# Properties predicted by machine learning for materials that may not exist (not simulated directly)

With ML-r²SCAN+U, we obtain for Li₃V₅PO₁₆ (space group C2/m) a bulk modulus of 75 GPa.

Calculations on barium metaniobate (space group P4/m) with ML-r²SCAN+U yield a static dielectric constant of 89.

With ML-r²SCAN+U, we obtain for Cs2RbPu3F15 (space group Imm2) a bulk modulus of 37.8 GPa.

With ML-r²SCAN, we obtain for LaAs₃O₆ (space group P6₃22) (temperature: 300) a mean lattice thermal conductivity with one isotope of each element at 300 K by the Boltzmann equation in r2SCAN of 2.43 W/(m K).